Li2Tl2FeWS8 (space group Pc) by ML-HSE → estimated band gap 1.66 eV
RbSe2 (space group I-42d) by ML-r²SCAN+rVV10 → estimated band gap 1.36 eV
Lu3Tc on amorphous Al2O3 by ML-r²SCAN (remark: a learned potential made the glass) → unrelaxed work of separation 3.54 J/m²
Y3Sn2SbTe8 (space group C2/m) by ML-r²SCAN+rVV10 (remark: without LO-TO splitting) → highest zone-center phonon frequency 176 cm-1